Output of a DFT surrogate for possibly hypothetical materials (not calculations)

V2SbGa (space group P4/mmm) / ML-r2SCAN / λ at the reflectance dip: 499 nm
YSbSe3 (space group P21/m), F_Se / ML-HSE06 (remark: further charges may be stable) / (0/-) CTL below the CBM: 0.3 eV